* Zr4Rh5Al [P4/mmm]: ML-r²SCAN elastic constant (C44) 46 GPa